Estimates, from a fitted model

# ML-estimated thermal conductivity κ [W/m·K]; ML-estimated bulk modulus K [GPa]; ML-estimated energy of formation [eV/at.]
Ti2Sm2KClO11, 1.40 84 -2.76
sodium thulium hydride (NaTmH4), 3.51 41.1 -0.50
europium(II) bromide (EuBr2), 1.02 28.8 -2.38
iron nickel phosphide (Fe3Ni3P4), 5.3 171 -0.52
Ba2As1.52Sb0.48S5, 0.69 29.8 -1.24
calcium niobium copper oxide (Ca3Nb4Cu3O16), 2.37 115 -2.61
sodium holmium selenide (NaHoSe2) [R-3m, #166], 2.79 42.0 -1.92
Bi2Rb3Br6Cl3, 0.267 14.8 -1.40
vanadium palladium sulfide (V2PdS6), 12.6 47.0 -0.75
potassium rubidium gallium antimonide (K5.99Rb0.01GaSb), 2.48 9.1 -0.25
aluminum selenide (Al4Se3), 2.00 45.2 -0.70
Cd0.91Be0.09Te, 2.02 43.3 -0.49
La2CaO25Cl6, 1.81 38.7 -0.86
Sc0.13Yb1.87Ge2O7, 3.90 148 -2.86
dysprosium osmium antimonide (Dy3Os3Sb7), 7.1 106 -0.55
ISY, 2.26 23.0 -2.09
strontium magnesium arsenide (Sr2MgAs2), 1.47 42.4 -1.19
thallium bismuth telluride (Tl3BiTe3), 0.358 20.1 -0.26
samarium gallium sulfide (Sm3Ga5S12), 1.52 63 -1.47
LiLa1.25Y0.75HO3 [Immm], 2.11 99 -2.88
potassium manganese oxide (K2MnO2), 2.07 43.9 -1.72
intermetallic MnIn2, 10.4 52 -0.08
strontium magnesium phosphide (SrMg2P2), 6.9 55 -1.13
aluminum bismuth oxide (Al5Bi3O12), 5.4 121 -2.58
GaNaS2, 3.50 36.0 -1.18
Re2Se2O13, 3.52 27.9 -1.09
lithium yttrium lutetium fluoride (LiY0.28Lu0.72F4), 3.85 85 -4.03
rubidium selenide (RbSe), 0.84 16.3 -1.09
Mn5Si3Ge4Te17, 1.08 30.2 -0.30
Si3H0.2226N3.4874O0.22 [Fd-3m, #227], 19.8 190 -1.23
NdGeTaO6, 2.95 153 -2.99
CrS3, 5.2 48.6 -0.63